## Ba2VAs in Amm2
ML-r2SCAN+rVV10 results
wavelength (dip in reflectance): 519 nm

## Hf2Ni2InBi in I-42d
ML-DFT-r2SCAN results
largest harvesting figure: 0.11 GPa

## PdAg4Te2 in R-3m
ML-DFT-r2SCAN results
elastic constant (C12): 61 GPa

## AlBMoO6 in P21/c
ML-r2SCAN+U results
gap slope with pressure: -5 meV/GPa

## Ca2MnN2 (11-1) surface in Cc
ML-DFT-r2SCAN results
tensile surface stress averaged over directions: 0.76 N/m

## Zn2NbFe in P4/mmm
ML-DFT-r2SCAN results
longitudinal sound speed: 5.15 km/s

## Mn4V2Cu4Ni2Pd9 in R3m
ML-DFT-r2SCAN results
permittivity at 633 nm (ε2): 25.6

## La2RhPtAl6 in R-3m
ML-DFT-r2SCAN results
cohesive energy: 4.84 eV/atom

## MnBC5O5F2 in Fdd2
ML-r2SCAN+U+rVV10 results
estimated gap slope with log volume: 0.85 eV

## Y2RhPt9 in P4/mmm
ML-DFT-r2SCAN results
lowest plasma frequency: 2.69 eV

## NbTeCl3 in P2/c
ML-r2SCAN+SOC results
valence spin splitting: 0.00 meV

## CuMoO4 in Cmmm
ML-r2SCAN+U results
electron mass (along c): 0.90 m_e